# Output of a DFT surrogate for possibly hypothetical materials (not calculations)

| formula | symmetry | system | functional | site-exchange energy for two neighboring atoms [eV] |
|---|---|---|---|---|
| SrPd2Ga | R-3m | single Sr ↔ Pd site swap, charge: 0 | ML-r²SCAN | 3.10 |
| Pd2GaO4 | Fd-3m | Ga and Pd on each other's sites, charge: 0 | ML-r2SCAN+U | 0.67 |